Output of a DFT surrogate for possibly hypothetical materials (not simulated directly)

We ran ML-r²SCAN with HSE06's shift on a-Te0.77Sb0.18In0.05 (remark: a learned potential made the glass; this method failed a lab check) and found that its estimated optical band gap (Tauc) is 0.53 eV.

When a-Si0.56Ti0.35Al0.09O1.96 is calculated with ML-r2SCAN meta-GGA (remark: a learned potential made the glass), the ΔE_form is -2.96 eV per atom.

When Y6SbP2S3 in C2/m, monoclinic is calculated with ML-r2SCAN meta-GGA, the ħω_p is 3.83 eV.

We ran ML-r²SCAN+rVV10 on a LiAgMnI4(100) slab in I-4, tetragonal and found that its surface energy σ is 0.23 J/m^2.

When AlAs0.5625P0.4375/Zn0.5625Mg0.4375Se on GaAs(001) is calculated with ML-HSE06+SOC (remark: this method failed a lab check), the band offset VBM(AlAs0.5625P0.4375) − VBM(Zn0.5625Mg0.4375Se) is 0.68 eV.

When an Immm RbO (011)/Pnma GeS (100) heterostructure is calculated with ML-r²SCAN+rVV10 with HSE06 band edges, the band offset VBM(RbO) − VBM(GeS) is 0.67 eV.

We ran ML-r²SCAN with hybrid band edges on the amorphous Ho2Hf2O7–InGaSb2 interface (remark: a learned potential made the glass; this method failed a lab check; 4f levels left out) and found that its band offset CBM(Ho2Hf2O7) − CBM(InGaSb2) is 2.95 eV.

When Mn6(PO4)4·H2O in Cc, monoclinic is calculated with ML-r²SCAN+U, the elastic shear modulus is 38.4 GPa.

When I-42d ZnSnP2 (110) covered by Pm-3m LaCd (110) is calculated with ML-r²SCAN+rVV10 with HSE06 band edges (remark: this method failed a lab check), the Schottky barrier Φn is 0.69 eV.

When NbCoRuIn in F-43m, cubic is calculated with ML-r2SCAN meta-GGA, the ħω_p is 2.69 eV.

When the (114) surface of Ho14Ta6Si5N7 in Pmmm is calculated with ML-r2SCAN meta-GGA, the work function Φ is 3.29 eV.

We ran ML-r2SCAN meta-GGA on a-Si0.58Y0.25Ta0.09Ti0.08O1.92 (remark: a learned potential made the glass) and found that its ΔE_form is -3.15 eV per atom.

When Gd3CuSiS7 in P-1 is calculated with ML-r²SCAN+D4, the elastic shear modulus is 34.7 GPa.

When SrMgZr12VSb in Pmmm is calculated with ML-r2SCAN meta-GGA, the estimated E_gap is 0.00 eV.

We ran an ML model of a dielectric-dependent hybrid+SOC on the β-Al1.25In0.5Ga0.25O3/β-AlxIn1−xGaO3 (x = 0.75) heterojunction, coherently strained to (010)-oriented β-Al0.75Ga1.25O3 (remark: this method failed a lab check) and found that its band offset VBM(β-Al1.25In0.5Ga0.25O3) − VBM(β-Al0.75In0.25GaO3) is -0.14 eV.

When a BaMn3Ge2(21-30) slab in P63mc, hexagonal is calculated with ML-r2SCAN meta-GGA, the work function Φ is 3.06 eV.

When Sc17TiIr6O36 in P1, triclinic is calculated with ML-r2SCAN meta-GGA, the electronic part of the relative permittivity (εel) is 5.66.

We ran ML-PBE0 on strontium scandate (SrSc2O4) in Fd-3m, cubic and found that its estimated E_gap is 6.04 eV.

When HfTiMoPd in P4mm, tetragonal is calculated with ML-r2SCAN meta-GGA, the ħω_p is 4.35 eV.

We ran ML-r2SCAN meta-GGA on a Pd2AuCu(112) slab in I4/mmm, tetragonal and found that its work function Φ is 5.10 eV.

When Mo5Si3 on β-Ga2O3(100) is calculated with ML-r²SCAN with HSE06 band edges (remark: this method failed a lab check), the Schottky barrier Φn is 0.37 eV.

We ran ML-r²SCAN+rVV10 with HSE06 band edges on P-3m1 La2O3 (01-11) covered by P63/mmc Re (10-11) (remark: this method failed a lab check) and found that its Schottky barrier Φn is 1.80 eV.

When a (100) slab of rhenium tetraphosphide (ReP4) in Pbca, orthorhombic (from the bulk band edges) is calculated with ML-HSE06 hybrid DFT, the ionization energy is 5.50 eV.

We ran ML-r²SCAN with HSE06 band edges on CrB on GaP(001) (remark: this method failed a lab check) and found that its Schottky barrier Φn is 1.14 eV.